interface between VN and GaN (10-10) by ML-r2SCAN with HSE06 band edges (remark: this method failed a lab check) → φ_Bn 0.9 eV